A fitted model's guesses (not first-principles results)

[ML-HSE06+SOC] Ga0.8125In0.1875As/AlAs interface on a (001) In0.375Ga0.625As substrate (remark: this method failed a lab check): electron barrier from the first layer into the second = 0.45 eV
[ML-HSE06+SOC] GaAs/Ga0.25Al0.75As interface on a (001) GaAs0.8125Sb0.1875 substrate (remark: this method failed a lab check): electron barrier from the first layer into the second = 0.33 eV
[ML-HSE06+SOC] GaSb0.4375As0.5625/In0.625Ga0.375As0.5P0.5 interface on a (001) InP substrate (remark: this method failed a lab check): electron barrier from the first layer into the second = -0.23 eV
[ML-HSE06+SOC] Ga0.0625Al0.9375As/ZnTe0.3125Se0.6875 interface on a (001) Zn0.875Cd0.125Se substrate (remark: this method failed a lab check): electron barrier from the first layer into the second = -0.05 eV